compound, theory, remark, contact angle (CA) [deg]
CoAl(110) on La2SiO5(−101) (X1 oxyorthosilicate structure), ML-r2SCAN+rVV10, this method failed a lab check, 126
Zn(0001) on VSi-ended V3Si(001) (A15 structure), ML-r2SCAN+rVV10, this method failed a lab check, 0
Al₃Sc(111)/MgCO₃(10−14) (calcite type), ML-r2SCAN+rVV10, this method failed a lab check, 133
Tl(0001)/LaScO₃(001) (orthorhombic perovskite type), ML-r2SCAN+rVV10, this method failed a lab check, 75
Ir(111) on NiSi2(110) (fluorite structure), ML-r2SCAN+rVV10, this method failed a lab check, 60
Os(0001)/BaO-terminated BaSnO₃(001) (cubic perovskite type), ML-r2SCAN+rVV10, this method failed a lab check, 143
Al(001) on HfC(001) (rock salt structure), ML-r2SCAN+rVV10, this method failed a lab check, 27
CuZn(110)/V-terminated V₃Si(111) (A15 type), ML-r2SCAN+rVV10, this method failed a lab check, 4